{"formula": "film of Pd(111) on InTaO4(010) (wolframite structure)", "xc": "ML-r2SCAN+rVV10 with HSE06 band edges", "Schottky barrier to the conduction band [eV]": 2.38}
{"formula": "film of Cr(110) on B2O3(01−11) (trigonal boria structure)", "xc": "ML-r2SCAN+rVV10 with HSE06 band edges", "Schottky barrier to the conduction band [eV]": 3.23}
{"formula": "film of Pt(001) on LaAlO3(10−14) (rhombohedral perovskite structure)", "xc": "ML-r2SCAN+rVV10 with HSE06 band edges", "Schottky barrier to the conduction band [eV]": 2.37}
{"formula": "CoAl(110) on LiNbO3(11−20) (lithium niobate structure)", "xc": "ML-r2SCAN+rVV10 with HSE06 band edges", "Schottky barrier to the conduction band [eV]": 0.90}
{"formula": "film of Zr(0001) on TiO2(001) (anatase structure)", "xc": "ML-r2SCAN+rVV10 with HSE06 band edges", "Schottky barrier to the conduction band [eV]": 0.02}
{"formula": "film of Ru(0001) on MgO(001) (rock salt structure)", "xc": "ML-r2SCAN+rVV10 with HSE06 band edges", "Schottky barrier to the conduction band [eV]": 3.77}
{"formula": "film of Ta(110) on CdF2(110) (fluorite structure)", "xc": "ML-r2SCAN+rVV10 with HSE06 band edges", "Schottky barrier to the conduction band [eV]": -0.02}
{"formula": "film of Os(0001) on BaO-terminated BaSnO3(001) (cubic perovskite structure)", "xc": "ML-r2SCAN+rVV10 with HSE06 band edges", "Schottky barrier to the conduction band [eV]": -0.06}
{"formula": "film of Ag(001) on CaWO4(001) (scheelite structure)", "xc": "ML-r2SCAN+rVV10 with HSE06 band edges", "Schottky barrier to the conduction band [eV]": 0.98}
{"formula": "Cr(110) on Ga2O3(010) (β-gallia structure)", "xc": "ML-r2SCAN+rVV10 with HSE06 band edges", "Schottky barrier to the conduction band [eV]": 0.50}
{"formula": "La(111) on NaCl(001) (rock salt structure)", "xc": "ML-r2SCAN+rVV10 with HSE06 band edges", "Schottky barrier to the conduction band [eV]": 1.49}
{"formula": "film of Ni(001) on BeAl2O4(101) (olivine structure)", "xc": "ML-r2SCAN+rVV10 with HSE06 band edges", "Schottky barrier to the conduction band [eV]": 4.55}